Predictions of a model fitted to DFT for materials that may not exist.

When MgTh₂GeNb₂O₁₂ [C2/c] is calculated with ML-r2SCAN meta-GGA, the predicted E_gap is 4.08 eV.